crystal, space group, functional, remark, highest optical phonon frequency at Γ [cm-1]
Cd3Te2S, Cmc21, ML-r2SCAN, without LO-TO splitting, 269
Ni2V4O9, P1, ML-r2SCAN, without LO-TO splitting, 693
KNaSe, Pnma, ML-r2SCAN+rVV10, without LO-TO splitting, 193
YAuO3, Pm, ML-r2SCAN+U, without LO-TO splitting, 656